Formula	Functional	Remark	Electron Schottky barrier [eV]
SnSe2 monolayer/VS2 interface	ML-r2SCAN+rVV10 with HSE06 band edges	this method failed a lab check	0.50